Machine-learning estimates, not calculations

* alpha-aluminium oxide, phosphorus–zinc defect pair (P_O–Zn_Al): ML-predicted HSE06 Eb ((P_O–Zn_Al)[+3] formed from P_O[+3] + Zn_Al[0], positive = bound) 2.86 eV
* molybdenite (molybdenum(IV) sulfide) (space group P6_3/mmc), manganese–vacancy defect pair (Mn_Mo–V_Mo): ML-HSE06 Eb (neutral pair from neutral constituents, positive = bound) 0.9 eV
* monoclinic hafnium dioxide, phosphorus–tungsten defect pair (P_Hf–W_Hf): estimated HSE06 (remark: shallow levels aren't counted) (-1/-2) CTL above the VBM 4.93 eV
* GaAs (gallium(III) arsenide), carbon–copper defect pair (C_i–Cu_i): ML-estimated HSE06 Eb ((C_i–Cu_i)[+1] formed from C_i[0] + Cu_i[+1], positive = bound) 0.63 eV
* wurtzite beryllia (space group P6_3mc), Ti_i migration, +2 charge state: ML-r2SCAN migration barrier 1.54 eV
* monoclinic InGaZnO4 (IGZO) (space group P2/m), scandium–titanium defect pair (Sc_Zn–Ti_In), chemically ordered alloy: ML-estimated HSE06 Eb ((Sc_Zn–Ti_In)[+2] formed from Sc_Zn[+1] + Ti_In[+1], positive = bound) -0.18 eV
* monoclinic zirconium oxide (space group P2_1/c), tantalum–iron defect pair (Ta_Zr–Fe_i): surrogate HSE06 Eb ((Ta_Zr–Fe_i)[+3] formed from Ta_Zr[+1] + Fe_i[+2], positive = bound) -0.23 eV
* β-silicon nitride (space group P6_3/m), gallium–hafnium defect pair (Ga_Si–Hf_Si): estimated HSE06 Eb (neutral pair from neutral constituents, positive = bound) 0.08 eV
* hexagonal lanthanum(III) oxide, gallium–magnesium defect pair (Ga_O–Mg_La): ML-predicted HSE06 Eb ((Ga_O–Mg_La)[0] formed from Ga_O[+1] + Mg_La[-1], positive = bound) 1.44 eV
* C (space group Fd-3m), Si on C's site next to interstitial C: ML-HSE06 Eb (Fermi level in the middle of the gap, positive = bound) 1.21 eV
* Si (silicon), carbon–silicon defect pair (C_Si–Si_i): surrogate HSE06 Eb (neutral pair from neutral constituents, positive = bound) 1.39 eV
* tetragonal stannous oxide (space group P4/nmm), Co_i migration, +2 charge state: surrogate r2SCAN migration barrier 0.66 eV
* α-quartz silicon dioxide, tellurium–vacancy defect pair (Te_O–V_Si): ML-estimated HSE06 Eb ((Te_O–V_Si)[-1] formed from Te_O[0] + V_Si[-1], positive = bound) 7.38 eV
* rutile germanium oxide (space group P4_2/mnm), Sb_i migration, -1 charge state: surrogate r2SCAN migration barrier 1.03 eV
* 4H-silicon carbide, phosphorus–vacancy defect pair (P_Si–V_C): ML-HSE06 Eb (Fermi level in the middle of the gap, positive = bound) 0.88 eV
* AlAs (aluminum arsenide), Ta_i migration, +4 charge state: surrogate r2SCAN migration barrier 1.86 eV
* ZnO (zinc(II) oxide), cadmium–lithium defect pair (Cd_Zn–Li_Zn): estimated HSE06 Eb ((Cd_Zn–Li_Zn)[-1] formed from Cd_Zn[0] + Li_Zn[-1], positive = bound) 0.04 eV
* GaN (space group P63mc), As migration by the interstitial mechanism, wurtzite, charge +1: ML-r2SCAN migration barrier 0.96 eV
* InP (indium(III) phosphide), gallium–phosphorus defect pair (Ga_In–P_In): surrogate HSE06 Eb (neutral pair from neutral constituents, positive = bound) 0.09 eV
* cubic scandium(III) oxide, magnesium–copper defect pair (Mg_Sc–Cu_i): estimated HSE06 Eb ((Mg_Sc–Cu_i)[-2] formed from Mg_Sc[-1] + Cu_i[-1], positive = bound) 0.07 eV
* bulk 2H-tungsten disulphide (space group P6_3/mmc), P_i migration, +1 charge state: ML-r2SCAN migration barrier 1 eV
* monoclinic gallia, silicon–silicon defect pair (Si_Ga–Si_Ga): estimated HSE06 Eb ((Si_Ga–Si_Ga)[+2] formed from Si_Ga[+1] + Si_Ga[+1], positive = bound) -0.3 eV
* tetragonal strontium titanium oxide (space group I4/mcm), hafnium–magnesium defect pair (Hf_Ti–Mg_Ti): ML-estimated HSE06 Eb ((Hf_Ti–Mg_Ti)[+1] formed from Hf_Ti[0] + Mg_Ti[0] + h⁺, positive = bound) 0.16 eV
* zircon-type ZrSiO4 (space group I4_1/amd), oxygen-vacancy-assisted migration of oxygen-site sulfur, +2 charge state: ML-estimated HSE06 migration barrier 2.41 eV